Calculated results with some random noise added

Calculations on In on Hf's site next to Lu on Hf's site in monoclinic HfO2 with approximate HSE06 yield a binding energy evaluated at the conduction band's bottom of -0.1 eV.